Estimated by a model fitted to DFT

monoclinic HfO$_2$, complex of the copper interstitial and the fluorine interstitial by ML-hybrid DFT (HSE06) => pair binding energy for Cu$_\text{i}$[+2] + F$_\text{i}$[0] -> (Cu$_\text{i}$–F$_\text{i}$)[+2] (positive = bound) 0.57 eV